Approximate values: calculated results with some random noise added.

With approximate r2SCAN+rVV10 with HSE06 band edges, the conduction offset (film less substrate) for an I4/m Ga<sub>2</sub>Te<sub>5</sub> (121)/Pbam PbZrO<sub>3</sub> (001) stack is about -0.88 eV.
Our approximate r2SCAN+rVV10 with HSE06 band edges estimate of the conduction offset (film less substrate) for Pmn21 Ag3AsS4(010) on P-3m1 SnSe2(0001) is about 1.3 eV.
The short answer is that the approximate r2SCAN+rVV10 with HSE06 band edges conduction offset (film less substrate) for an I4/mmm Bi<sub>2</sub>O<sub>2</sub>Se (112)/P4/mmm K<sub>2</sub>PdCl<sub>4</sub> (201) stack is -1.0 eV.
The entry for a Pa-3 SrN<sub>2</sub>O<sub>6</sub> (100)/Pnma MoO<sub>3</sub> (100) stack records the approximate r2SCAN+rVV10 with HSE06 band edges conduction offset (film less substrate) as 2.95 eV.
